Rough figures, taken from calculations and perturbed at random

| compound | space group | case | functional | remark | result |
|---|---|---|---|---|---|
| 4H-SiC | P63mc | nearest-neighbor pair of a N_i interstitial and an O atom occupying a C site | approximate HSE06 | O_C–N_i(0) can rearrange into a lower defect; O_C–N_i can rearrange into a lower defect; N_i can rearrange into a lower defect | binding energy of the 0 complex 2.64 eV |
| zinc-blende InP | - | substitutional Be on the In site as a nearest neighbour of Be at a site normally held by In | approximate HSE06 | the host may rearrange around Be_In–Be_In(0) | pair binding energy at total charge 0 0.58 eV |